{"compound": "Zn2NiK3F9", "space_group": "P-3m1", "method": "ML-DFT (r2SCAN)", "hole effective mass [m₀]": 2.48}
{"compound": "Ag2Zn2Ba3P2SeO2", "space_group": "I222", "method": "ML-DFT (r2SCAN)", "hole effective mass [m₀]": 0.49}
{"compound": "magnesium hydroxychloride", "space_group": "P63mc", "method": "ML-r2SCAN+rVV10", "hole effective mass [m₀]": 2.75}
{"compound": "Cs7RbPu4S12", "space_group": "C2", "method": "ML-r2SCAN+rVV10", "hole effective mass [m₀]": 5.4}
{"compound": "Mo3AlSc17O36", "space_group": "P1", "method": "ML-DFT (r2SCAN)", "hole effective mass [m₀]": 7.9}
{"compound": "Cs9Ca8Ag3Ge4Br24Cl12", "space_group": "P-3m1", "method": "ML-r2SCAN+rVV10", "hole effective mass [m₀]": 2.04}
{"compound": "Ag2NpPuSe4", "space_group": "I-4", "method": "ML-DFT (r2SCAN)", "hole effective mass [m₀]": 1.46}
{"compound": "Fe5Ba4P3O17", "space_group": "Fmm2", "method": "ML-r2SCAN+U", "hole effective mass [m₀]": 18.0}
{"compound": "CrZnF5", "space_group": "Immm", "method": "ML-r2SCAN+U", "hole effective mass [m₀]": 8.4}
{"compound": "CdTlFrF4", "space_group": "I222", "method": "ML-DFT (r2SCAN)", "hole effective mass [m₀]": 1.83}
{"compound": "GeOF2", "space_group": "Cmme", "method": "ML-r2SCAN+rVV10", "hole effective mass [m₀]": 4.0}
{"compound": "P2H12C15Se15Br2F8", "space_group": "P21", "method": "ML-r2SCAN+rVV10", "hole effective mass [m₀]": 3.8}
{"compound": "Lu7MgW4O24", "space_group": "P1", "method": "ML-DFT (r2SCAN)", "hole effective mass [m₀]": 9.3}
{"compound": "Cd4Zn3Sb2O12", "space_group": "C2/c", "method": "ML-r2SCAN+U", "hole effective mass [m₀]": 3.5}
{"compound": "Sr2BiIn3O8", "space_group": "R3m", "method": "ML-DFT (r2SCAN)", "hole effective mass [m₀]": 3.13}
{"compound": "SnAl2BeN4", "space_group": "I-42m", "method": "ML-DFT (r2SCAN)", "hole effective mass [m₀]": 1.15}
{"compound": "Cd4Sc6Li4Ge6O27", "space_group": "P21/c", "method": "ML-DFT (r2SCAN)", "hole effective mass [m₀]": 7.3}
{"compound": "SnB2S3Se", "space_group": "P1", "method": "ML-r2SCAN+rVV10", "hole effective mass [m₀]": 0.82}
{"compound": "ZnCa2TeO6", "space_group": "R3", "method": "ML-DFT (r2SCAN)", "hole effective mass [m₀]": 3.5}
{"compound": "SmCrS3", "space_group": "Pnma", "method": "ML-DFT (r2SCAN)", "hole effective mass [m₀]": 0.75}
{"compound": "Ba3Sb2O6", "space_group": "P-1", "method": "ML-DFT (r2SCAN)", "hole effective mass [m₀]": 4.7}
{"compound": "RbKCsBAs2", "space_group": "C2", "method": "ML-r2SCAN+rVV10", "hole effective mass [m₀]": 1.58}
{"compound": "TlEuC2O6", "space_group": "C2/c", "method": "ML-DFT (r2SCAN)", "hole effective mass [m₀]": 3.5}
{"compound": "Ag2LiSbSeS3", "space_group": "Pmn21", "method": "ML-DFT (r2SCAN)", "hole effective mass [m₀]": 1.02}